{"compound": "Pb2V2O5", "space_group": "I4cm", "method": "ML-r2SCAN+U", "energy of formation [eV per atom]": -2.0}
{"compound": "HfSiO4/crystalline Zr3Mg interface", "method": "ML-r²SCAN", "remark": "a learned potential made the glass", "unrelaxed work of separation [J/m²]": 2.7}